Surrogate-model predictions

| Formula | Method | Remark | Work of separation W_sep [J/m^2] |
|---|---|---|---|
| Cmcm ZrGe2(010) on I4/mcm Ta2Si(211) | ML-r2SCAN+rVV10 | - | 3.39 |
| SrHg(100)/CuAl₂(101) interface | ML-r2SCAN+rVV10 | - | 1.81 |
| Si(111)/GeSb₂Te₄(0001) interface | ML-r2SCAN+rVV10 | - | 1 |
| cubic CdS(100)/CsPbCl₃(100) interface | ML-r2SCAN+rVV10 | - | 0.73 |
| IrGe(011)/CaMg₂As₂(0001) interface | ML-r2SCAN+rVV10 | this method failed a lab check: work of separation | 1.56 |
| I4/mmm SrGa4(112) on Pm-3m ZrIr3(100) | ML-r2SCAN+rVV10 | - | 4.1 |
| P6/mmm TiB2(10-12) on Pnma YCuS2(100) | ML-r2SCAN+rVV10 | this method failed a lab check: work of separation | 2.15 |
| Fm-3m PtIn2(111) on P42/mnm CoGa3(111) | ML-r2SCAN+rVV10 | - | 1.67 |